{"formula": "non-crystalline Si–H (56 at.% Si and 44 at.% H, mass density 1.951 g cm⁻³)", "xc": "ML-r2SCAN+rVV10", "remark": "a learned potential made the glass", "E-modulus [GPa]": 63}
{"formula": "CaY₂O₄", "sg": "Pnma", "case": "T = 300 K", "xc": "ML-r2SCAN meta-GGA", "lattice thermal conductivity κ_pure of isotopically pure material [W m⁻¹ K⁻¹]": 2.85}
{"formula": "Ba2InAlO5", "sg": "P63/mmc", "case": "Ba migration by the interstitial mechanism, charge: 2, path: the easiest", "xc": "ML-HSE06 on a learned potential's paths", "E_mig [eV]": 0.53}
{"formula": "Nb₆PtAg", "sg": "Pm3̄", "case": "(221) facet", "xc": "ML-r2SCAN meta-GGA", "workfunction [eV]": 3.89}
{"formula": "SrBe₃O₄", "sg": "P6̄2c", "case": "neutral O vacancy defect (Vac_{O}), oxygen-rich environment", "xc": "ML-r2SCAN meta-GGA", "E_f [eV]": 7.20}
{"formula": "Fe₃O₂(BO₃) ludwigite", "sg": "Pbam", "xc": "ML-HSE06 hybrid DFT", "ε∞": 4.94}
{"formula": "VAgAu₂", "sg": "P4/mmm", "xc": "ML-r2SCAN meta-GGA", "modulus of elasticity in shear [GPa]": 40.3}
{"formula": "single-layer WSi₂N₄ on a Mo(100) electrode", "xc": "ML-r2SCAN+rVV10 with HSE06 band edges", "remark": "this method failed a lab check", "n-type SBH [eV]": 0.28}